Surrogate-model predictions

{"formula": "film of cubic V3Sb(110) on tetragonal RuIn3(101)", "xc": "ML-r2SCAN+rVV10", "remark": "this method failed a lab check: work of separation", "ideal work of separation [J/m^2]": 3.95}
{"formula": "film of hexagonal ScTe(10-10) on tetragonal AgInSe2(101)", "xc": "ML-r2SCAN+rVV10", "remark": "this method failed a lab check: work of separation", "ideal work of separation [J/m^2]": 0.49}
{"formula": "film of tetragonal In(101) on hexagonal YbSi2(10-11)", "xc": "ML-r2SCAN+rVV10", "ideal work of separation [J/m^2]": 1.08}
{"formula": "P-31m Ta2N(11-2-1) on Cmcm TaB(111)", "xc": "ML-r2SCAN+rVV10", "ideal work of separation [J/m^2]": 4.45}